# Learned estimates of DFT results for materials that may not exist

When Zn2Pd6B (Fm-3m) is calculated with ML-r²SCAN, the rigidity modulus is 48.1 GPa.